Al₀.₅Ga₀.₅As₀.₈₇₅Sb₀.₁₂₅/Mg₀.₈₇₅Hg₀.₁₂₅S interface, pseudomorphic on InP(001)
functional: ML-HSE06 + spin-orbit coupling
remark: this method failed a lab check
hole barrier from the first layer into the second: 1.9 eV

Ge/GaAs₀.₁₈₇₅P₀.₃₇₅Sb₀.₄₃₇₅ interface, pseudomorphic on Si(001)
functional: ML-HSE06 + spin-orbit coupling
remark: this method failed a lab check
hole barrier from the first layer into the second: 0.2 eV

GaSb/Al₀.₅In₀.₅Sb interface, pseudomorphic on In₀.₈₇₅Al₀.₁₂₅As(001)
functional: ML-HSE06 + spin-orbit coupling
remark: this method failed a lab check
hole barrier from the first layer into the second: 0.1 eV

Si0.5625Ge0.4375/Si0.46875Ge0.53125 on Si0.65625Ge0.34375(001)
functional: ML-HSE06 + spin-orbit coupling
remark: this method failed a lab check
hole barrier from the first layer into the second: -0.1 eV

In₀.₃₁₂₅Ga₀.₆₈₇₅As₀.₁₂₅Sb₀.₈₇₅/AlAs interface, pseudomorphic on InAs(001)
functional: ML-HSE06 + spin-orbit coupling
remark: this method failed a lab check
hole barrier from the first layer into the second: 0.9 eV

GaAs/InP₀.₃₁₂₅As₀.₆₈₇₅ interface, pseudomorphic on AlAs₀.₆₈₇₅Sb₀.₃₁₂₅(001)
functional: ML-HSE06 + spin-orbit coupling
remark: this method failed a lab check
hole barrier from the first layer into the second: 0.1 eV

AlAs/In0.5625Ga0.4375As0.3125P0.6875 on GaAs(001)
functional: ML-HSE06 + spin-orbit coupling
remark: this method failed a lab check
hole barrier from the first layer into the second: -0.3 eV

Al₀.₆₂₅Ga₀.₃₇₅As₀.₈₁₂₅P₀.₁₈₇₅/Ge₀.₆₈₇₅Si₀.₃₁₂₅ interface, pseudomorphic on Hg₀.₂₅Mg₀.₇₅S(110)
functional: ML-HSE06 + spin-orbit coupling
remark: this method failed a lab check
hole barrier from the first layer into the second: -0.9 eV

In₀.₂₅Ga₀.₇₅As₀.₁₈₇₅Sb₀.₈₁₂₅/Mg₀.₅₆₂₅Hg₀.₄₃₇₅Se interface, pseudomorphic on InP(001)
functional: ML-HSE06 + spin-orbit coupling
remark: this method failed a lab check
hole barrier from the first layer into the second: 1.6 eV

AlSb₀.₈₇₅As₀.₁₂₅/GaAs interface, pseudomorphic on InAs(110)
functional: ML-HSE06 + spin-orbit coupling
remark: this method failed a lab check
hole barrier from the first layer into the second: -0.1 eV

InSb₀.₀₆₂₅As₀.₉₃₇₅/InSb interface, pseudomorphic on In₀.₆₈₇₅Ga₀.₃₁₂₅As(001)
functional: ML-HSE06 + spin-orbit coupling
remark: this method failed a lab check
hole barrier from the first layer into the second: -0.9 eV

GaAs0.9375P0.0625/AlP on Si(001)
functional: ML-HSE06 + spin-orbit coupling
remark: this method failed a lab check
hole barrier from the first layer into the second: 1.2 eV

InSb₀.₁₂₅As₀.₈₇₅/In₀.₁₈₇₅Al₀.₈₁₂₅As₀.₁₂₅Sb₀.₈₇₅ interface, pseudomorphic on GaSb(001)
functional: ML-HSE06 + spin-orbit coupling
remark: this method failed a lab check
hole barrier from the first layer into the second: -0.1 eV

InP/Al₀.₀₆₂₅In₀.₉₃₇₅As interface, pseudomorphic on Si(110)
functional: ML-HSE06 + spin-orbit coupling
remark: this method failed a lab check
hole barrier from the first layer into the second: -0.6 eV

In₀.₄₃₇₅Ga₀.₅₆₂₅P₀.₃₁₂₅Sb₀.₆₈₇₅/Mg₀.₉₃₇₅Hg₀.₀₆₂₅Se interface, pseudomorphic on GaAs(001)
functional: ML-HSE06 + spin-orbit coupling
remark: this method failed a lab check
hole barrier from the first layer into the second: 2.3 eV

InP/HgSe₀.₂₅S₀.₇₅ interface, pseudomorphic on InP(110)
functional: ML-HSE06 + spin-orbit coupling
remark: this method failed a lab check
hole barrier from the first layer into the second: -0.1 eV

Ga₀.₈₇₅Al₀.₁₂₅N/In₀.₀₆₂₅Al₀.₈₁₂₅Ga₀.₁₂₅N interface, pseudomorphic on GaN(101̄0)
functional: ML-HSE06 + spin-orbit coupling
remark: this method failed a lab check
hole barrier from the first layer into the second: 0.4 eV

In₀.₆₂₅Al₀.₂₅Ga₀.₁₂₅P/AlP interface, pseudomorphic on AlAs(001)
functional: ML-HSE06 + spin-orbit coupling
remark: this method failed a lab check
hole barrier from the first layer into the second: 0.3 eV

Ga₀.₅In₀.₅As/AlSb₀.₃₁₂₅As₀.₆₈₇₅ interface, pseudomorphic on GaAs(001)
functional: ML-HSE06 + spin-orbit coupling
remark: this method failed a lab check
hole barrier from the first layer into the second: 0.1 eV

AlP₀.₅₆₂₅As₀.₄₃₇₅/Ga₀.₂₅Al₀.₇₅P interface, pseudomorphic on InP(001)
functional: ML-HSE06 + spin-orbit coupling
remark: this method failed a lab check
hole barrier from the first layer into the second: 0.0 eV

InSb₀.₆₂₅P₀.₃₇₅/AlSb interface, pseudomorphic on In₀.₅₆₂₅Al₀.₄₃₇₅Sb(001)
functional: ML-HSE06 + spin-orbit coupling
remark: this method failed a lab check
hole barrier from the first layer into the second: 0.1 eV

Ga₀.₈₁₂₅Al₀.₁₈₇₅As/AlP₀.₃₇₅As₀.₆₂₅ interface, pseudomorphic on GaAs(001)
functional: ML-HSE06 + spin-orbit coupling
remark: this method failed a lab check
hole barrier from the first layer into the second: 0.6 eV

InP₀.₃₁₂₅As₀.₆₈₇₅/InP interface, pseudomorphic on In₀.₇₅Al₀.₂₅As(001)
functional: ML-HSE06 + spin-orbit coupling
remark: this method failed a lab check
hole barrier from the first layer into the second: 0.3 eV

AlSb/In₀.₀₆₂₅Al₀.₅Ga₀.₄₃₇₅Sb interface, pseudomorphic on In₀.₀₆₂₅Al₀.₉₃₇₅Sb(001)
functional: ML-HSE06 + spin-orbit coupling
remark: this method failed a lab check
hole barrier from the first layer into the second: -0.3 eV